Estimated by a model fitted to DFT

Compound, Space group, Case, Functional, Migration barrier [eV]
monoclinic ZrO2, No. 14, "interstitial vanadium diffusion, neutral", ML-estimated r²SCAN, 2.47